Q: What does ML-r2SCAN with HSE06 band edges give for a vanadium atom occupying a Mg lattice site in magnesium zinc sulfide (Mg₃ZnS₄) (P4̄3m) (remark: further charges may be stable)?
A: The (+/0) donor level above the valence band is 2.47 eV.

Task: estimate the ML-HSE06 result for As on S's site in Cu6TaNbS8 (F-43m) (remark: further charges may be stable).
Answer: (+/0) donor level above the valence band 0.21 eV